ML estimates for materials that may not exist:

ML-r2SCAN run on aluminum containing dissolved beryllium at 550 kelvin finished: free energy of solute segregation to grain boundaries = -0.4 eV
ML-HSE06 run on CaThGe3O9 (R-3), (10-11) surface, from the bulk band edges finished: ionization potential (IP) = 8.4 eV